Estimates for ideal, clean interfaces

Compound, Functional, Remark, Interface separation energy [J/m2]
CaMg2As2(10-11) (P-3m1) on top of Ba3P14(010) (P2_1/c), ML-r²SCAN+rVV10, -, 0.4
ThSe2(101) (Pnma) on top of LaYO3(001) (Pnma), ML-r²SCAN+rVV10, -, 1.21
YbIn(110) (Pm-3m) on top of AgAlS2(101) (I-42d), ML-r²SCAN+rVV10, this method failed a lab check: work of separation, 1.78
Rh2P(110) (Fm-3m) on top of TaSe3(001) (P2_1/m), ML-r²SCAN+rVV10, -, 1.31
Ca(110) (Fm-3m) on top of ScSe(100) (Fm-3m), ML-r²SCAN+rVV10, -, 0.93
Pm-3m SrTl(100) on Fm-3m NaF(100), ML-r²SCAN+rVV10, this method failed a lab check: work of separation, 0.35
MgAl2C2(10-11) (P-3m1) on top of CuGaSe2(110) (I-42d), ML-r²SCAN+rVV10, -, 0.78
FePt(100) (P4/mmm) on top of La4Ti3O12(10-14) (R-3), ML-r²SCAN+rVV10, this method failed a lab check: work of separation, 1.39
AgIn5Se8(001) (P-42m) on top of Ge(100) (Fd-3m), ML-r²SCAN+rVV10, -, 0.49
ZrSi2(001) (Cmcm) on top of TaMoN(001) (P4/nmm), ML-r²SCAN+rVV10, -, 1.7
Pnma Pt3Ge2(100) on Fm-3m CeO2(111), ML-r²SCAN+rVV10, this method failed a lab check: work of separation, 1.35
YNi2(110) (Fd-3m) on top of AlSb(110) (F-43m), ML-r²SCAN+rVV10, this method failed a lab check: work of separation, 2.57
AuSn(10-10) (P6_3/mmc) on top of Ge(111) (Fd-3m), ML-r²SCAN+rVV10, this method failed a lab check: work of separation, 1.5
P4/mmm MnPt(110) on P-3m1 Ti2O(10-10), ML-r²SCAN+rVV10, -, 4.15
Ag2SeO4(001) (Fddd) on top of Se(10-10) (P3_121), ML-r²SCAN+rVV10, -, 0.43
ZrW2(110) (Fd-3m) on top of RbSmSe2(10-14) (R-3m), ML-r²SCAN+rVV10, this method failed a lab check: work of separation, 1.77
ZrTe(11-20) (P-6m2) on top of InTe(111) (Fm-3m), ML-r²SCAN+rVV10, -, 1.19
I4/mmm K2MgH4(001) on P42/nmc HfO2(001), ML-r²SCAN+rVV10, -, 0.4
VN(100) (Fm-3m) on top of BaMg2P2(10-11) (P-3m1), ML-r²SCAN+rVV10, this method failed a lab check: work of separation, 0.89
ZnTiO3(0001) (R-3) on top of BaI2(001) (Pnma), ML-r²SCAN+rVV10, -, 0.8
Hf2N2S(0001) (P-3m1) on top of GaN(111)A (F-43m), ML-r²SCAN+rVV10, -, 3.36
NbSi2(10-10) (P6_222) on top of PtCoO2(0001) (R-3m), ML-r²SCAN+rVV10, -, 5.94
BiOCl(001) (P4/nmm) on top of BaTe3(001) (P-42_1m), ML-r²SCAN+rVV10, -, 0.19
K(110) (Im-3m) on top of Ni2In3(01-11) (P-3m1), ML-r²SCAN+rVV10, -, 1.01
Fm-3m YH2(111) on P21/m HfTe3(001), ML-r²SCAN+rVV10, -, 1.17
Be(10-11) (P6_3/mmc) on top of Ga2O3(01-12) (R-3c), ML-r²SCAN+rVV10, this method failed a lab check: work of separation, 2.45
CuSe2(010) (Pnnm) on top of Cu3VS4(100) (P-43m), ML-r²SCAN+rVV10, this method failed a lab check: work of separation, 0.65
Pt5Se4(001) (P2_1/c) on top of Rb2Se(110) (Fm-3m), ML-r²SCAN+rVV10, this method failed a lab check: work of separation, 0.66
ZrTe(10-11) (P-6m2) on top of K2Se3(100) (Cmc2_1), ML-r²SCAN+rVV10, this method failed a lab check: work of separation, 2.56
R-3m Ba3P2O8(0001) on Fm-3m Rb2S(111), ML-r²SCAN+rVV10, -, 0.8
Y5Ge3(10-10) (P6_3/mcm) on top of ZnSe2(110) (Pa-3), ML-r²SCAN+rVV10, this method failed a lab check: work of separation, 3.42
MoTe2(001) (P2_1/m) on top of Tb(0001) (P6_3/mmc), ML-r²SCAN+rVV10, -, 1.94